Compound & Functional & Remark & Dielectric constant κ (static) \\
\hline
Ti$_{0.62}$Sn$_{0.38}$O$_2$ glass & ML-r2SCAN & a learned potential made the glass & 22.1 \\
Al$_{0.89}$H$_{0.11}$ glass (2.163 g/cm3) & ML-r2SCAN & a learned potential made the glass & 14.8 \\
Hf$_{0.6}$Ti$_{0.26}$Si$_{0.14}$O$_2$ glass & ML-r2SCAN & a learned potential made the glass & 17.8 \\
Se$_{0.62}$Te$_{0.2}$Sb$_{0.18}$ glass & ML-r2SCAN & a learned potential made the glass & 24.1 \\
Zr$_{0.5}$Y$_{0.29}$Si$_{0.21}$O$_{1.86}$ glass & ML-r2SCAN & a learned potential made the glass & 17.4 \\
Se$_{0.51}$S$_{0.26}$Si$_{0.23}$ glass & ML-r2SCAN & a learned potential made the glass & 5.51 \\
Ba$_{0.86}$Ga$_{0.07}$Zr$_{0.07}$O$_{1.1}$ glass & ML-r2SCAN & a learned potential made the glass & 17.6 \\
amorphous Ga51Pb35Hf14 oxide & ML-r2SCAN & a learned potential made the glass & 16.6 \\
amorphous Nb85Si13Ni2 oxide & ML-r2SCAN & a learned potential made the glass & 19.5 \\
Zr$_{0.36}$Sn$_{0.24}$In$_{0.23}$Zn$_{0.17}$O$_{1.72}$ glass & ML-r2SCAN & a learned potential made the glass & 17.9 \\
Si$_{0.65}$La$_{0.27}$Ba$_{0.08}$O$_{1.78}$ glass & ML-r2SCAN & a learned potential made the glass & 9.8 \\
B$_{0.71}$Si$_{0.17}$Ca$_{0.12}$O$_{1.53}$ glass & ML-r2SCAN & a learned potential made the glass & 4.86 \\